Surrogate-model predictions

crystal	symmetry	case	method	result
4H-SiC	P63mc	Te on C's site next to interstitial F	surrogate HSE06	complex binding energy (positive if bound) for E_F at midgap 1.42 eV
gallium(III) arsenide	-	N(As)–W(Ga) complex	ML-estimated HSE06	complex binding energy (positive if bound) for (N(As)-W(Ga))^2+ formed from N(As)^0 + W(Ga)^2+ 0.12 eV
alpha-quartz silicon dioxide	-	complex formed by an interstitial potassium atom and an interstitial vanadium atom	estimated HSE06	complex binding energy (positive if bound) for (K(i)-vanadium(i))^- formed from K(i)^- + vanadium(i)^0 1.06 eV
beta-gallia	No. 12	N(O)–Sr(Ga) complex	ML-predicted HSE06	complex binding energy (positive if bound) for (N(O)-Sr(Ga))^2- formed from N(O)^- + Sr(Ga)^- -0.98 eV